## Bi6O [Fddd, no. 70], (012) slab
ML-PBEsol results
work function Φ: 4.02 eV

## cubic Cu(100) contact on orthorhombic LaGaO3(100)
ML-r2SCAN+rVV10 with HSE06 band edges results
remark: this method failed a lab check
electron injection barrier: 1.90 eV

## Cs2FeMo3Pt6 [I422]
ML-HSE06 results
predicted bandgap energy: 0.00 eV

## Mn2HTeBr [C2]
ML-HSE06+D3 results
predicted bandgap energy: 2.50 eV

## vanadium pentoxide [Cc, no. 9], Tl on the vanadium site, in the growth environment that most promotes this defect
ML-r2SCAN with HSE06 band edges results
remark: further charges may be stable
defect formation energy E^f for a mid-gap Fermi level: 3.64 eV

## C14H8O3 [P21212, no. 18]
ML-r2SCAN results
static dielectric constant κ: 4.07

## glassy Si0.69La0.26Al0.05OxNy (N/(N+O) = 0.4)
an ML model of a learned potential results
dens.: 3.90 g/cm3

## cubic Pt(111) contact on cubic Sc2O3(110)
ML-r2SCAN+rVV10 with HSE06 band edges results
remark: this method failed a lab check
electron injection barrier: 2.84 eV

## Ti5Ru2 [C2/c, no. 15]
ML-r2SCAN results
formation energy from the elements: -0.42 eV/atom

## amorphous Y65W35 oxynitride with 15% N
ML-r2SCAN results
remark: a learned potential made the glass
low-frequency dielectric constant: 17.8

## amorphous HfO2 with a crystalline Ir3Ag metal gate
ML-r2SCAN results
remark: a learned potential made the glass; this method failed a lab check
metal gate effective work function: 4.88 eV

## Ba2Mg2Ti5O14 [Pnma, no. 62]
ML-r2SCANh results
electronic dielectric constant: 4.36